Estimated by a model fitted to DFT

When the Ti5Si4(101)/LaVO4(001) interface is calculated with estimated r2SCAN+rVV10 (remark: this method failed a lab check: work of separation), the work of separation is 1.3 J/m².